1. BaVOF5 [Pbcm], F vacancy: ML-DD-RSH-CAM (remark: further charges may be stable) charge-state transition level (0/-1) referenced to the VBM 6.68 eV
2. bcc Ta, dilute limit of Zr doping: ML-r2SCAN ΔH_sol (elemental solute reference) 0.67 eV